formula	space group	theory	universal anisotropy
tetragonal RhCuIn₂ZrHf	#123	ML-r²SCAN	0.51
cubic Fr₂Sr₂C₃O₉	#199	ML-r²SCAN	0.36